Machine-learning estimates for real and hypothetical materials.

With an ML model of a dielectric-dependent hybrid+SOC, we obtain for the Bi₀.₅Y₀.₅InO₃/SrTiO₃ heterojunction, (001) orientation, at the in-plane lattice constant of LaIn₀.₅Lu₀.₅O₃ (remark: this method failed a lab check) a conduction band offset ΔEc (positive if lower in the first layer) of -1.19 eV. Calculations on Bi2HgTe4 (space group Fd-3m) with ML-r2SCAN+rVV10 yield a mh* of 0.64 mₑ. Calculations on the (010) surface plane of BeSiAsSb (space group Cc) (from the bulk band edges) with ML-r2SCAN yield a valence band maximum below the vacuum level of 4.91 eV. With ML-r2SCAN+rVV10 with HSE06 band edges, we obtain for TiN(001) on Al₂O₃(01−12) (corundum structure) an n-type Schottky barrier of 3.33 eV. With ML-r2SCAN+rVV10 with HSE06 band edges, we obtain for a cubic ScSb(100)/trigonal CaIr₂P₂(0001) stack (remark: this method failed a lab check) an n-type Schottky barrier of 0.44 eV. Calculations on 1L-GaS contacted by Fe(110) with ML-r2SCAN+rVV10 with HSE06 band edges (remark: this method failed a lab check) yield an n-type Schottky barrier of 0.74 eV. With ML-r2SCAN, we obtain for the (11-20) surface plane of Ge₂As₂Te₅ (space group R3m) a surface energy of 0.30 J/m². With ML-r2SCAN, we obtain for Na2MgGeSe4 (space group I-42m) a rigidity modulus of 12.9 GPa. With ML-r2SCAN, we obtain for Pd₅AuH₄ (space group C2/m) a rigidity modulus of 36.9 GPa. Calculations on UCl₂F (space group Cmcm) with ML-HSE06 yield an estimated band gap of 2.41 eV. Calculations on the (10-17) surface plane of Ba₄MgS₅ (space group R-3m) (from the bulk band edges) with ML-HSE06 yield a valence band maximum below the vacuum level of 4.77 eV. Calculations on P63/mmc C(0001) on P63/mmc YCuO2(11-20) with ML-r2SCAN+rVV10 with HSE06 band edges (remark: this method failed a lab check) yield an n-type Schottky barrier of 3.24 eV.